Q: What does ML-hybrid DFT (HSE06) give for AlFeGe₂O₆F₂ (C2, #5)?
A: The optical permittivity ε_opt is 3.14.

Q: What does ML-HSE06 with spin–orbit coupling give for the GaAs/Ga₀.₁₈₇₅In₀.₈₁₂₅As heterojunction grown on GaAs₀.₆₂₅Sb₀.₃₇₅(001) (remark: this method failed a lab check)?
A: The E_v(GaAs) - E_v(In₀.₈₁₂₅Ga₀.₁₈₇₅As) is -0.02 eV.